Q: What does ML-r²SCAN+rVV10 give for a titanium disulfide contact to ML germanium selenide?
A: The unrelaxed work of separation is 0.4 J/m².

Q: What does ML-r²SCAN+rVV10 give for monolayer SnS on NiSi2(110)?
A: The unrelaxed work of separation is 0.6 J/m².